Estimated by a model fitted to DFT

Task: estimate the ML-estimated r²SCAN+rVV10 result for P63/mmc PtSn(10-11) on Pnma ThSe2(001) (remark: this method failed a lab check: work of separation).
Answer: interfacial work of separation 1.5 J m-2

Q: What does ML-estimated r²SCAN+rVV10 give for Pm-3m CoGa(110) on F-43m AlP(110) (remark: this method failed a lab check: work of separation)?
A: The interfacial work of separation is 1.7 J m-2.

Q: What does ML-estimated r²SCAN+rVV10 give for cubic MgAl₂O₄(111)/trigonal ZrSe₂(0001)?
A: The interfacial work of separation is 0.8 J m-2.

Task: estimate the ML-estimated r²SCAN+rVV10 result for Pu2C3-type Y₂C₃(110)/cubic PbF₂(110) (remark: this method failed a lab check: work of separation).
Answer: interfacial work of separation 2.4 J m-2

Task: estimate the ML-estimated r²SCAN+rVV10 result for Cmcm Pd3Te2(110) on P-62m TaN(10-10).
Answer: interfacial work of separation 3 J m-2

Task: estimate the ML-estimated r²SCAN+rVV10 result for Cu₃Au(111) on top of C(110) (diamond structure) (remark: this method failed its lab check).
Answer: interfacial work of separation 2.7 J m-2

Task: estimate the ML-estimated r²SCAN+rVV10 result for P4/mbm YB4(001) on P63/mmc Cr2AlC(0001).
Answer: interfacial work of separation 4.2 J m-2

Q: What does ML-estimated r²SCAN+rVV10 give for Pm-3m LaSn3(100) on P63/mmc Os(0001)?
A: The interfacial work of separation is 3.1 J m-2.

Task: estimate the ML-estimated r²SCAN+rVV10 result for tetragonal Ti₄O₅(101)/cubic GaP(111)A (remark: this method failed a lab check: work of separation).
Answer: interfacial work of separation 2.7 J m-2

Task: estimate the ML-estimated r²SCAN+rVV10 result for rhombohedral As(0001)/hexagonal SrAgP(0001) (remark: this method failed a lab check: work of separation).
Answer: interfacial work of separation 0.7 J m-2

Q: What does ML-estimated r²SCAN+rVV10 give for cubic YbHg(100)/tetragonal Zr₃Si(100)?
A: The interfacial work of separation is 2.4 J m-2.

Task: estimate the ML-estimated r²SCAN+rVV10 result for oP₁₀-CrB₄(100)/rhombohedral MgPdF₆(01-12) (remark: this method failed a lab check: work of separation).
Answer: interfacial work of separation 4.5 J m-2

Task: estimate the ML-estimated r²SCAN+rVV10 result for cubic Li₂AgSb(100)/cubic ScPtSb(100).
Answer: interfacial work of separation 1.8 J m-2

Q: What does ML-estimated r²SCAN+rVV10 give for Ca(001) on top of SrVO₃(110) (cubic perovskite type) (remark: this method has passed no lab check, and failed one on pairs that react)?
A: The interfacial work of separation is 1.8 J m-2.

Q: What does ML-estimated r²SCAN+rVV10 give for B2 ThTe(110)/trigonal TiTe₂(0001)?
A: The interfacial work of separation is 1.1 J m-2.

Q: What does ML-estimated r²SCAN+rVV10 give for cubic AlAs(100)/K2NiF4-type Ba₂ZrS₄(001)?
A: The interfacial work of separation is 0.9 J m-2.

Q: What does ML-estimated r²SCAN+rVV10 give for tetragonal NbP(103)/cubic antiperovskite Sr₃BiN(110) (remark: this method failed a lab check: work of separation)?
A: The interfacial work of separation is 1.1 J m-2.

Task: estimate the ML-estimated r²SCAN+rVV10 result for cubic TaIr₃(110)/CuAu-I-type MnPt(110).
Answer: interfacial work of separation 4.7 J m-2

Task: estimate the ML-estimated r²SCAN+rVV10 result for I4/mcm Hf2Si(001) on Pm-3m Sc3InN(100).
Answer: interfacial work of separation 3.3 J m-2

Task: estimate the ML-estimated r²SCAN+rVV10 result for NaCl-type InTe(100)/cubic LuNiSb(100) (remark: this method failed a lab check: work of separation).
Answer: interfacial work of separation 1.7 J m-2

Task: estimate the ML-estimated r²SCAN+rVV10 result for R-3m B13C2(0001) on Fd-3m MgAl2O4(111) (remark: this method failed a lab check: work of separation).
Answer: interfacial work of separation 3.6 J m-2

Q: What does ML-estimated r²SCAN+rVV10 give for P21/m TaSe3(001) on P-4m2 CdZnTe2(112) [zincblende (110)] (remark: this method failed a lab check: work of separation)?
A: The interfacial work of separation is 0.3 J m-2.

Task: estimate the ML-estimated r²SCAN+rVV10 result for tetragonal MoO₂(100)/hexagonal WC(10-10).
Answer: interfacial work of separation 1.7 J m-2

Task: estimate the ML-estimated r²SCAN+rVV10 result for tetragonal CoSn₂(100)/rhombohedral LaAlO₃(0001) (remark: this method failed a lab check: work of separation).
Answer: interfacial work of separation 0.7 J m-2

Q: What does ML-estimated r²SCAN+rVV10 give for tetragonal Sn(101)/rhombohedral Sr₂NI(0001) (remark: this method failed a lab check: work of separation)?
A: The interfacial work of separation is 0.2 J m-2.

Q: What does ML-estimated r²SCAN+rVV10 give for tetragonal TaTe₄(100)/tetragonal Mo₅Si₃(110)?
A: The interfacial work of separation is 2.2 J m-2.

Task: estimate the ML-estimated r²SCAN+rVV10 result for tetragonal HgCdTe₂(100) [zincblende (110)]/B3 BeTe(110).
Answer: interfacial work of separation 0.2 J m-2

Task: estimate the ML-estimated r²SCAN+rVV10 result for cubic LaS(100)/cubic Cu₃TaSe₄(100) (remark: this method failed a lab check: work of separation).
Answer: interfacial work of separation 1.2 J m-2

Q: What does ML-estimated r²SCAN+rVV10 give for cubic AgBr(110)/cubic HfPdSn(110)?
A: The interfacial work of separation is 1.6 J m-2.

Task: estimate the ML-estimated r²SCAN+rVV10 result for Pm-3m MgPd(110) on P4/mmm TiAl(101).
Answer: interfacial work of separation 2.8 J m-2

Q: What does ML-estimated r²SCAN+rVV10 give for hexagonal MoS₂(0001)/tetragonal InPS₄(100)?
A: The interfacial work of separation is 0.2 J m-2.

Task: estimate the ML-estimated r²SCAN+rVV10 result for face-centered cubic Pt(111)/wurtz-stannite AgCd₂GaS₄(100) (remark: this method failed a lab check: work of separation).
Answer: interfacial work of separation 1.6 J m-2